Estimates, from a fitted model

# ML-estimated band gap [eV]; ML-estimated formation enthalpy [eV/atom]; ML-estimated melting point T_m [kelvin]; ML-estimated average atomic volume [Å³]; ML-estimated bulk modulus [GPa]
Dy$_6$Cd(GeSe$_7$)$_2$: 1.83, -1.51, 1400, 24.2, 60
Bi$_2$P$_{3.95}$As$_{0.05}$O$_{13}$: 4.66, -2.16, 1100, 13.61, 53
BaEr$_2$S$_{3.5}$Te$_{0.5}$: 2.50, -2.33, 1900, 26.4, 62
Al$_{0.28}$In$_{0.04}$Ga$_{0.612}$B$_{0.068}$N: 3.83, -0.94, 2000, 11.00, 202
AgMg$_2$GaTe$_4$: 1.90, -0.66, 1100, 31.1, 40.3
Li$_2$TiWO$_6$: 3.46, -2.64, 1500, 10.13, 116
tetragonal Cs$_{0.75}$Rb$_{0.25}$InS$_2$ (I4/mcm, tetragonal): 3.31, -1.16, 1200, 31.5, 23.1
RuSI: 0.88, -0.40, 1100, 23.4, 44.8